Estimated by a model fitted to DFT

compound	functional	remark	ideal work of separation [J m-2]
tetragonal TiAl$_{3}$(112)/rhombohedral CdCN$_{2}$(01$\bar{1}$2)	ML-predicted r2SCAN+rVV10	this method failed a lab check: work of separation	1.4
tetragonal TiAl$_{3}$(112)/cubic HoTl(100)	ML-predicted r2SCAN+rVV10	-	2.6
rhombohedral Bi$_{2}$GeTe$_{4}$(0001)/cubic Ar(111)	ML-predicted r2SCAN+rVV10	-	0.2
I4/mcm Ir3Si(001) on I4/mcm CoSn2(101)	ML-predicted r2SCAN+rVV10	-	3.5